In addition, the ML-estimated lattice constant c of HoBiSeO$_6$ (P$\bar{3}$1c) is 7.03 Å. This thesis concerns NdGeLa (I4/mmm), which has an ML-estimated out-of-plane lattice constant of 16.0 Å.